Machine-learning estimates, not calculations

With surrogate r2SCAN+rVV10, we obtain for tetragonal ZnSnP2(110)/rock-salt KH(110) an interfacial work of separation of 1.25 J m-2.
With surrogate r2SCAN+rVV10, we obtain for cuprite Cu2O(110)/cubic CoAl2O4(110) an interfacial work of separation of 1.66 J m-2.